Estimates, from a fitted model

Columns: ML-estimated thermal conductivity [W m⁻¹ K⁻¹]; ML-estimated Debye temperature [K]; ML-estimated enthalpy of formation [eV/atom]; ML-estimated compression modulus [GPa]
Hf0.95Nb0.05C = 32 567 -1.08 245
Ca3C2F8 = 2.0 375 -3.14 49.1
Sr3Mg2B4C4O19 = 2.7 526 -2.59 83
Cu0.75Ag0.2Al0.94In0.06Te2 = 2.0 217 -0.44 49.9
IrAs3O9 (P-1, #2) = 7.8 363 -1.24 55
Ag3As0.16Sb0.84S3 = 0.28 130 -0.19 28.1
Ti2NiO5 = 3.9 614 -2.77 179
FeCaF6 = 2.3 298 -2.99 13.9
K3VSe4 = 0.9 159 -1.14 17.7
Yb3Al5Se12 = 1.4 219 -1.46 42.9
KZnBi = 2.1 171 -0.36 26.3
BLuO5Ti = 3.4 511 -3.29 160
Ca4GdTm3O10 = 1.6 434 -3.65 125
Mg3Al2Ge3O12 = 4.3 665 -2.75 161
Cs2NaBiBr6 = 0.31 136 -1.51 16.5
InMoClO3 = 3.8 285 -1.82 55
Pb0.33Ba0.67F2 = 1.3 246 -3.52 53
TlCo0.5Hf1.5S4 = 1.0 206 -1.32 43.2
LiY0.28Lu0.72F4 = 3.8 372 -4.03 85
FeBeO2 = 10 621 -2.21 166
Cs2YLuF8 (I41/a, #88) = 1.6 239 -3.96 42.3
La2Ni(SO3)4 = 2.1 357 -2.13 54
CaTi3ReO9 = 2.5 546 -2.97 167
NiPt3P4 = 5.2 293 -0.55 187
AlBiSeO = 12 224 -1.43 70
K3AgS2 = 1.5 195 -1.10 21.3
Ni2Ge (Fm-3m, #225) = 23 331 -0.30 176
TlDySe2 = 1.1 181 -1.51 42.3
Ca3NaO6Ta = 2.0 463 -3.14 101
Ca3In3As5 = 1.9 252 -0.81 52
BaAg2SiSe4 = 0.47 178 -0.90 42.3
CrSnTe3 = 1.2 181 -0.31 33.2